Read every value below as a machine-learned estimate of what the stated method would give, not as a calculation or measurement. Some random noise has been added.

With exchange and correlation described by ML-predicted r²SCAN+rVV10, the relaxed work of separation (impurity left on the energetically preferred surface) for an overlayer of yttrium (0001) on tetragonal zirconia-structured zirconia (001) with 10.6 atoms of hydrogen per square nanometre at the buried interface (remark: this method failed a lab check: a work of adhesion's change between two substrates) is 1.89 J m-2.
ML-predicted r²SCAN+rVV10 puts the interfacial work of separation for CuAu (101) on lithium fluoride (001) with boron impurities at 1.0e15 cm⁻² between them (remark: this method failed a lab check: a work of adhesion's change between two substrates) at 0.29 J m-2.
For the cobalt aluminide (110)/baddeleyite-structured zirconia (-111) junction incorporating an amount of boron equivalent to 0.17 ML (remark: not checked against measurements), we find the ML-predicted DFT-r2SCAN relaxed work of separation to be 0.8 J m-2.
We report the ML-predicted DFT-r2SCAN work of separation for the cadmium (0001)/calcium oxide (110) junction incorporating chlorine impurities at 4.4e14 cm⁻² (remark: not checked against measurements) as 1.3 J m-2.
Our ML-predicted DFT-r2SCAN estimate of the relaxed adhesion energy (work per area to split the interface, minimized over which surface keeps the impurity) for the Al3Sc (111)/Ti-terminated titanium diboride (0001) interface with nitrogen at 9.7 atoms per nm² (remark: not checked against measurements) is 3.2 J m-2.
For a film of nickel monoaluminide (110) on tantalum hemicarbide (01-12) with 10.3 atoms/nm² of nitrogen at the interface (remark: this method has passed no lab check, and failed one on pairs that react), ML-predicted r²SCAN+rVV10 gives the work of separation after relaxation as 3.0 J m-2.
Our ML-predicted DFT-r2SCAN estimate of the work of separation for PtCoO2 (11-20) covered first with 10.4 atoms/nm² of sulfur and then with thallium (0001) (remark: not checked against measurements) is 0.69 J m-2.
Going by ML-predicted DFT-r2SCAN, the work of separation for the rhodium (001)/zinc aluminate (001) stack with manganese at a coverage of 0.67 ML between the layers (remark: not checked against measurements) should be 1.7 J m-2.
We report the ML-predicted DFT-r2SCAN relaxed interfacial work of separation for the aluminum (001)/C49-structured titanium disilicide (001) boundary decorated with boron at a dose of 9.5e14 cm^-2 (remark: not checked against measurements) as 2.00 J m-2.
ML-predicted DFT-r2SCAN | the rhodium (111)/lanthanum oxyorthosilicate (100) stack with magnesium at a dose of 9.5e14 cm^-2 between the layers (remark: not checked against measurements) | work of adhesion (energy per area to part the interface into relaxed surfaces, leaving the impurity where the energy is lower) | about 0.7 J m-2
Result for an interface holding an amount of chlorine equivalent to 0.80 ML between CuPd (110) and lead fluoride (111) (remark: this method failed a lab check: a work of adhesion's change between two substrates), ML-predicted r²SCAN+rVV10 level, relaxed work of separation: about 0.37 J m-2.
The table lists the ML-predicted DFT-r2SCAN film-substrate work of separation (including relaxation, with the impurity remaining on the surface where it is more stable) for a film of nickel (001) on lithium fluoride (110) with 5.2 atoms of chlorine per square nanometre at the interface (remark: not checked against measurements) as about 0.04 J m-2.
Estimated relaxed work of separation (impurity left on the energetically preferred surface) for the lithium (110)/TaN-terminated ditantalum nitride (-12-11) junction incorporating chlorine at an areal density of 3.9 nm^-2 (remark: not checked against measurements) (ML-predicted DFT-r2SCAN): about 1.9 J m-2.
ML-predicted DFT-r2SCAN | an interface holding 12.9 fluorine atoms per square nanometre between chromium (110) and zinc oxide (10-10) (remark: not checked against measurements) | work of adhesion (energy per area to part the interface into relaxed surfaces, leaving the impurity where the energy is lower) | 0.2 J m-2
ML-predicted r²SCAN+rVV10 relaxed film-substrate work of separation for indium (101)/Hf-terminated strontium hafnate (101) with oxygen impurities at 3.0e14 cm⁻² between film and substrate (remark: this method failed a lab check: a work of adhesion's change between two substrates): 1.4 J m-2.
Next is Pt3Sn (111) deposited over boron at 11.1 atoms per nm² on aluminum fluoride (01-12) (remark: not checked against measurements), where ML-predicted DFT-r2SCAN puts the relaxed work of separation (cost per unit area of detaching the film, with the impurity on the more favourable face) at 0.10 J m-2.
